These calculated values have been blurred a little, so none is exact.

Within approximate DFT (r2SCAN), the minimum energy found with respect to the nearest pair for charge 0 and defect–defect distance 4.36 Å for B on the Si site complexed with P on the Si site in 4H-SiC (P6_3mc, #186) comes to about 0.10 eV.
Q: What is the approximate HSE06 with spin–orbit coupling CBM of Al0.5625Ga0.4375P relative to Al0.9375Ga0.0625As0.25P0.75 for the interface of Al0.9375Ga0.0625As0.25P0.75 with AlxGa1−xP (x = 0.5625) on GaP(001)? A: about -0.06 eV.
For a substitutional Sn impurity (Ge or Si site) at the Si0.5Ge0.5-on-Si(110) interface (at a coverage of 1.19 × 10¹⁴ atoms cm⁻²) (remark: the alloy is an ordered stand-in), the approximate DFT (r2SCAN) energy on the substitutional site in the interior of Si relative to the main interface site is 0.04 eV.
If approximate hybrid DFT (HSE06) is used for P on Te's site next to a vacancy of Cd in zinc-blende CdTe (F-43m) (remark: P_Te–v_Cd can rearrange into a lower defect), the resulting binding energy of the complex (P_{Te}^{-1} + Va_{Cd}^{-1} -> (P_{Te}–Va_{Cd})^{-2}, isolated defects minus complex) is about 0.2 eV.
The approximate DFT (r2SCAN) prediction for the energy of the highest-lying transition state in which the impurity atom moves of Au migration by the vacancy mechanism in Ir (Fm-3m, fcc, on Ir's site, paired with a vacancy of Ir) is about 1.3 eV.
Estimated binding energy of the complex (Ge_{Al}^{+1} + Y_{Al}^{0} -> (Ge_{Al}–Y_{Al})^{+1}, isolated defects minus complex) for Ge on the Al site complexed with Y on the Al site in α-Al2O3 (R-3c, #167) (approximate hybrid DFT (HSE06)): 0.25 eV.
Note on a-Al2O3 with a crystalline IrTa metal gate (remark: a learned potential made the glass): unrelaxed work of adhesion with approximate DFT (r2SCAN) is about 4.08 J m⁻².
If you need the VBM of Si relative to Si0.1875Ge0.8125 for the interface of Si with Si1−xGex (x = 0.8125) on Si(110), approximate HSE06 with spin–orbit coupling gives -0.9 eV.
The approximate hybrid DFT (HSE06) value of the charge-state transition level (+1/0) referenced to the VBM for F on the O site complexed with a vacant O site in rutile TiO2 (P4_2/mnm, #136) (remark: sensitive to the host's soft mode) is 3.63 eV.
